Machine-learning estimates, not calculations

Q: What does ML-HSE06 hybrid DFT give for Sc incorporated on the Hf sublattice complexed with P incorporated on the Zr sublattice in HfZrO<sub>4</sub> (space group #7) (an ordered alloy)?
A: The binding energy (positive if they attract) (P_Zr(-1) + Sc_Hf(-1) → P_Zr–Sc_Hf(-2)) is 0.05 eV.

Task: estimate the ML-predicted HSE06 hybrid DFT result for Si on O's site next to W on Hf's site in monoclinic HfO2 (space group P21/c).
Answer: binding energy (positive if they attract) (Si_O(+1) + W_Hf(+1) → Si_O–W_Hf(+2)) 1.64 eV

Q: What does ML-HSE06 hybrid DFT give for O incorporated on the C sublattice complexed with F incorporated on the C sublattice in 4H-SiC (space group #186)?
A: The binding energy (positive if they attract) (F_C(+1) + O_C(+2) → F_C–O_C(+3)) is -0.1 eV.

Task: estimate the ML-HSE06 hybrid DFT result for an O interstitial complexed with a Cu interstitial defect in alpha-Al<sub>2</sub>O<sub>3</sub> (remark: shallow levels aren't counted).
Answer: transition level above valence band (0/-1) 4 eV

Task: estimate the ML-predicted HSE06 hybrid DFT result for Li incorporated on the Ga sublattice complexed with Fe incorporated on the Ga sublattice in 3C-GaP.
Answer: binding energy (positive if they attract) (Fermi level at the valence band's top) 0.42 eV

Q: What does estimated r2SCAN meta-GGA give for N hopping between interstitial positions in cuprite Cu<sub>2</sub>O (-3 charge state)?
A: The migration barrier is 1.11 eV.

Q: What does surrogate HSE06 hybrid DFT give for Be on Al's site next to S on As's site in zinc-blende AlAs (space group F-43m)?
A: The binding energy (positive if they attract) (Be_Al(-1) + S_As(+1) → Be_Al–S_As(0)) is 0.62 eV.

Q: What does ML-estimated HSE06 hybrid DFT give for a Se substitutional complexed with an Al substitutional in cubic diamond (C)?
A: The binding energy (positive if they attract) (Fermi level at the conduction band's bottom) is -0.03 eV.

Q: What does ML-HSE06 hybrid DFT give for Nb on Si's site next to Sc on Si's site in α-quartz SiO2 (space group P3221) (remark: shallow levels aren't counted)?
A: The transition level below conduction band (-1/-2) is 0.96 eV.

Q: What does estimated HSE06 hybrid DFT give for Hf hopping between interstitial positions in tetragonal ZrO<sub>2</sub> (+4 charge state)?
A: The migration barrier is 2.57 eV.

Task: estimate the surrogate HSE06 hybrid DFT result for Mg incorporated on the Zn sublattice complexed with Cl incorporated on the O sublattice in wurtzite ZnO.
Answer: binding energy (positive if they attract) (Cl_O(+1) + Mg_Zn(0) → Cl_O–Mg_Zn(+1)) -0.11 eV

Task: estimate the estimated HSE06 hybrid DFT result for a Li interstitial defect complexed with O incorporated on the N sublattice in beta-Si<sub>3</sub>N<sub>4</sub> (remark: shallow levels aren't counted).
Answer: transition level above valence band (+2/0) 2.75 eV

Task: estimate the estimated HSE06 hybrid DFT result for F on As's site next to interstitial H in CuAu-I ordered InGaAs2 (space group P-4m2) (an ordered alloy).
Answer: binding energy (positive if they attract) (between neutral defects) 1.14 eV

Task: estimate the ML-estimated HSE06 hybrid DFT result for Sb migration by the interstitial mechanism in Si (space group Fd-3m) (diamond-cubic, charge 0).
Answer: migration barrier 0.82 eV

Q: What does estimated HSE06 hybrid DFT give for Mn on Ga's site next to N on O's site in β-Ga2O3 (space group C2/m)?
A: The binding energy (positive if they attract) (Mn_Ga(-1) + N_O(-1) → Mn_Ga–N_O(-2)) is -0.79 eV.

Task: estimate the ML-predicted HSE06 hybrid DFT result for a Co interstitial defect complexed with a N monovacancy in wurtzite GaN.
Answer: binding energy (positive if they attract) (v_N(-1) + Co_i(+1) → v_N–Co_i(0)) 2.08 eV